A machine-learned model estimated all of the following values to approximate the stated functional; they are not calculations or measurements. Some random noise has been added.

Property: segregation energy (best interface site versus semiconductor bulk, negative values favour pile-up); system: one C atom in an interstitial position at the plane of contact between HfRh and Si (001) (remark: an idealized interface); ML-predicted r2SCAN value: about -3.9 eV.
In ML-predicted HSE06, the stepwise interstitial binding energy associated with an interstitial O atom trapped by a vacancy with two Sb on neighbouring lattice sites in α-Ge (remark: all defects neutral) is 1.6 eV.
The table lists the ML-predicted HSE06 full dissociation energy (cost of separating the cluster into a vacancy and individual dopants, all neutral) for a single GeZn2V defect in silicon (Si) as about 4.4 eV.
Our ML-predicted r2SCAN estimate of the dopant segregation energy for ZrAg on Si (001) with Ga on a host lattice site at the interface (remark: an idealized interface) is -1.26 eV.
With exchange and correlation described by ML-predicted HSE06, the binding energy (positive if they attract) (between neutral defects) for a nearest-neighbor Si_{O}–H_{i} pair in cuprite (Cu2O) is 1.5 eV.
If ML-predicted HSE06 is used for an indium–arsenic defect pair (In_Si–As_O) in sinoite (disilicon dinitride oxide), the resulting complex binding energy (neutral defects, positive = bound) is 1.4 eV.
The ML-predicted HSE06 functional places the binding energy for neutral pair from neutral constituents (energy cost of separating the pair) for Ta(Hf)-V(Si) in zircon-type HfSiO₄ at 4.1 eV.
